Surrogate-model predictions

## TbHg(100) (Pm-3m)/BiOF(001) (P4/nmm) interface
ML-predicted r2SCAN+rVV10 results
remark: this method failed a lab check: work of separation
work per unit area to separate the interface into two free surfaces: 2.4 J/m^2

## TaRu(101) (P4/mmm)/LaMg(110) (Pm-3m) interface
ML-predicted r2SCAN+rVV10 results
work per unit area to separate the interface into two free surfaces: 2.8 J/m^2

## InAs(110) (F-43m)/InNbO$_{4}$(110) (P2/c) interface
ML-predicted r2SCAN+rVV10 results
work per unit area to separate the interface into two free surfaces: 0.7 J/m^2

## SrY$_{2}$O$_{4}$(001) (Pnma)/RbBr(110) (Fm-3m) interface
ML-predicted r2SCAN+rVV10 results
work per unit area to separate the interface into two free surfaces: 0.4 J/m^2

## TiRe(100) (Pm-3m)/NbN(100) (Fm-3m) interface
ML-predicted r2SCAN+rVV10 results
work per unit area to separate the interface into two free surfaces: 6.7 J/m^2

## CdS(100) (F-43m)/BaWO$_{4}$(001) (I4$_{1}$/a) interface
ML-predicted r2SCAN+rVV10 results
work per unit area to separate the interface into two free surfaces: 0.7 J/m^2

## BiO$_{2}$(111) (C2/c)/ZnS(111)A (F-43m) interface
ML-predicted r2SCAN+rVV10 results
work per unit area to separate the interface into two free surfaces: 1.1 J/m^2

## P6/mmm YCu5(10-10) on P63/mmc Ti2GaN(0001)
ML-predicted r2SCAN+rVV10 results
work per unit area to separate the interface into two free surfaces: 3.7 J/m^2

## Fm-3m Co2MnAl(111) on P63/mmc Mo2GaC(0001)
ML-predicted r2SCAN+rVV10 results
work per unit area to separate the interface into two free surfaces: 5.1 J/m^2

## Pm-3n V3Sb(110) on Fm-3m Fe3Al(100)
ML-predicted r2SCAN+rVV10 results
work per unit area to separate the interface into two free surfaces: 5.4 J/m^2

## Pm-3m NdZn(100) on Fd-3m LaNi2(111)
ML-predicted r2SCAN+rVV10 results
work per unit area to separate the interface into two free surfaces: 2.4 J/m^2

## Nb$_{3}$Si$_{2}$(111) (P4/mbm)/BaGeO$_{3}$(001) (P2$_{1}$2$_{1}$2$_{1}$) interface
ML-predicted r2SCAN+rVV10 results
remark: this method failed a lab check: work of separation
work per unit area to separate the interface into two free surfaces: 1.6 J/m^2

## YSi$_{2}$(10-10) (P6/mmm)/VB$_{2}$(10-11) (P6/mmm) interface
ML-predicted r2SCAN+rVV10 results
work per unit area to separate the interface into two free surfaces: 2.3 J/m^2

## Pt$_{2}$B(0001) (P6$_{3}$/mmc)/HfMo$_{2}$(110) (Fd-3m) interface
ML-predicted r2SCAN+rVV10 results
work per unit area to separate the interface into two free surfaces: 4.9 J/m^2

## Pd(100) (Fm-3m)/Hf$_{5}$Ge$_{3}$(10-10) (P6$_{3}$/mcm) interface
ML-predicted r2SCAN+rVV10 results
work per unit area to separate the interface into two free surfaces: 5.5 J/m^2

## MgI$_{2}$(0001) (P-3m1)/LiI(100) (Fm-3m) interface
ML-predicted r2SCAN+rVV10 results
work per unit area to separate the interface into two free surfaces: 0.2 J/m^2

## Ti$_{3}$Se$_{4}$(10-10) (P6$_{3}$/m)/YZn(110) (Pm-3m) interface
ML-predicted r2SCAN+rVV10 results
work per unit area to separate the interface into two free surfaces: 1.9 J/m^2

## Mo$_{5}$Ge$_{3}$(110) (I4/mcm)/Al(111) (Fm-3m) interface
ML-predicted r2SCAN+rVV10 results
work per unit area to separate the interface into two free surfaces: 3.3 J/m^2

## SrNbO$_{3}$(010) (Pnma)/ScAl$_{3}$(100) (Pm-3m) interface
ML-predicted r2SCAN+rVV10 results
work per unit area to separate the interface into two free surfaces: 2.4 J/m^2

## SrSe(100) (Fm-3m)/ScNiSb(110) (F-43m) interface
ML-predicted r2SCAN+rVV10 results
work per unit area to separate the interface into two free surfaces: 0.7 J/m^2

## P4/mmm TiAl(001) on Pnma PdSi(011)
ML-predicted r2SCAN+rVV10 results
work per unit area to separate the interface into two free surfaces: 3.7 J/m^2

## Cr(110) (Im-3m)/Al(111) (Fm-3m) interface
ML-predicted r2SCAN+rVV10 results
work per unit area to separate the interface into two free surfaces: 3.8 J/m^2

## Co$_{2}$AlSi$_{2}$(11-20) (P-3m1)/LaH$_{2}$(110) (Fm-3m) interface
ML-predicted r2SCAN+rVV10 results
work per unit area to separate the interface into two free surfaces: 1.6 J/m^2

## Ta(110) (Im-3m)/CaCd$_{2}$Sb$_{2}$(01-11) (P-3m1) interface
ML-predicted r2SCAN+rVV10 results
remark: this method failed a lab check: work of separation
work per unit area to separate the interface into two free surfaces: 2.2 J/m^2